ML estimates for real and hypothetical materials.

When Ba8Ti8O23 in I4/mmm is calculated with ML-r²SCAN+U, the free-carrier plasma frequency is 1.59 eV.
We ran ML-DFT-r2SCAN on an AlTiZn(311) slab in F-43m, No. 216 and found that its surface formation energy is 1.54 J/m².
We ran ML-DFT-r2SCAN on a neutral Gd vacancy in Gd4Po3S4 in C2/m, No. 12 (Gd-rich regime) and found that its defect formation energy is 6.97 eV.
We ran ML-DFT-r2SCAN on Ca2HfN7Ta5 in P-62m, No. 189 and found that its compression modulus is 258 GPa.
We ran ML-DFT-HSE06 on Te on As's site in SiAs2 in Pbam (remark: further charges may be stable) and found that its (0/+1) CTL above the VBM is 1.18 eV.
We ran ML-DFT-r2SCAN on AgIn3Zr12 in P4/mmm, No. 123 and found that its formation enthalpy is -0.20 eV per atom.
When PtCoO2 (11−20) (delafossite structure) with a TiAl (101) overlayer is calculated with ML-r²SCAN+rVV10 (remark: this method failed a lab check), the work of separation is 4.18 J/m².
We ran ML-DFT-r2SCAN on Hf6RuAs2 in P21/c and found that its free-carrier plasma frequency is 2.22 eV.